Values estimated by a neural network for real and hypothetical materials (not simulated directly):

Calculations on a SbTc₂Zr(110) slab [Fm3̄m] with ML-r2SCAN+rVV10 yield a work function of 4.2 eV.
With ML-r2SCAN, we obtain for an As₃La₂Rh(202̄1) slab [P6/mmm] a work function of 3.7 eV.
Calculations on the (201) surface of CaScAuZn [P4mm] with ML-r2SCAN yield a work function of 3.2 eV.
With ML-r2SCAN, we obtain for an InTi₂(001) slab [P4/nmm] a work function of 4.1 eV.
With ML-r2SCAN, we obtain for a RuV₃Zn₂(101̄3) slab [P3̄m1] a work function of 4.2 eV.
With ML-r2SCAN, we obtain for an Au₂Bi₂Ca₂Tb(0001) slab [R3̄m] a work function of 3.0 eV.
Calculations on a Lu₂Pt(001) slab [Pnma] with ML-PBEsol yield a work function of 3.0 eV.
With ML-r2SCAN, we obtain for a CuZn₂Zr(110) slab [Fm3̄m] a work function of 4.3 eV.
With ML-r2SCAN, we obtain for a MnNi₆Sc₁₄Si(130) slab [Cmcm] a work function of 3.3 eV.
With ML-r2SCAN, we obtain for the (010) surface of TiZrO [P21/c] a work function of 3.5 eV.
With ML-LDA, we obtain for an InPdTi(101̄0) slab [P6₃/mmc] a work function of 4.9 eV.
With ML-r2SCAN, we obtain for the (001) surface of Co3Si5 [C2/m] a work function of 4.9 eV.
With ML-r2SCAN, we obtain for an As₂Fe₂La(101̄2) slab [P31m] a work function of 3.6 eV.
With ML-r2SCAN, we obtain for a CuIr₂Mg₂Os(201) slab [C2/m] a work function of 4.1 eV.
With ML-r2SCAN, we obtain for a CoSi₂Th(110) slab [Cmcm] a work function of 3.1 eV.
Calculations on the (120) surface of Ti2O [Pnnm] with ML-r2SCAN yield a work function of 3.6 eV.
With ML-r2SCAN, we obtain for a Ga₃SrZn(110) slab [I4mm] a work function of 3.7 eV.
With ML-r2SCAN, we obtain for a GaNi₄Si(211) slab [P4/mcc] a work function of 4.8 eV.
Calculations on a Ge₂N₆TaZr₇(21̄0) slab [P1] with ML-PBEsol yield a work function of 3.2 eV.
With ML-r2SCAN, we obtain for a Na₄Sn(101̄1) slab [R3̄m] a work function of 2.4 eV.
Calculations on an AlB₈Li₄(103) slab [I4/mmm] with ML-r2SCAN yield a work function of 3.4 eV.
Calculations on a Sb₆Sc₁₀Si(101̄1) slab [P3̄1m] with ML-r2SCAN yield a work function of 3.3 eV.
With ML-r2SCAN, we obtain for a Ca₅Ge₂Sb(310) slab [I4/mcm] a work function of 3.0 eV.
Calculations on a CeGeRh(211) slab [Pnma] with ML-r2SCAN yield a work function of 3.2 eV.